Machine-learning estimates, not calculations

monoclinic HfO2, niobium-nickel pair (Nb_{Hf}–Ni_{i}) | ML-predicted HSE06 (remark: shallow levels aren't counted) | charge-state transition level (−/2−) referenced to the VBM 5.48 eV
3C-SiC, antimony-fluorine pair (Sb_{C}–F_{i}) | estimated HSE06 | binding energy of the complex (energy cost of separating the pair) for Fermi level at the conduction band minimum 0.87 eV